Machine-learning estimates, not calculations

[estimated r2SCAN+rVV10] trigonal thulium oxysulfide (01-11) with a C49 hafnium digermanide (001) overlayer (remark: this method failed a lab check: work of separation): interfacial work of separation = 1.75 J/m^2